Estimates, from a fitted model

# ML-estimated Young's modulus [GPa]; ML-estimated formation enthalpy [eV per atom]
CaFeSn is 82 -0.35
NiBi2O4 is 79 -1.3
AlFe2 is 194 -0.21
Ti0.1V0.9C is 459 -0.56
Co6.27Fe0.05Ge0.8Se0.88 is 169 -0.09
La3ErAlGa3Ni is 82 -0.64
Dy2FeC2 is 154 -0.48
Ga0.92Ni0.08 is 98 -0.14
Pr2PBi is 93 -1.4
Sc3Si2 is 171 -0.9
YFe4Se12 is 83 -0.56
Sn4Ge3 is 72 0.03
Zr6AlFeC4 is 250 -0.8
Ta0.15Co0.85 is 251 -0.12
Mn0.33SiV2.67 is 253 -0.46
Zr0.74Nb0.26C is 444 -1.0
Rb0.87Bi1.13O3 is 69 -1.3
Ca4CdH4N11 is 67 -0.37
Mo0.95W0.05 (space group Im-3m) is 337 -0.02
EuCe6N9 is 165 -1.6
Tb2CdGe2 is 129 -0.79
HfV4C5 is 443 -0.62
HfZrMoC3 is 430 -0.78
HfZrTaNbVC5 is 455 -0.8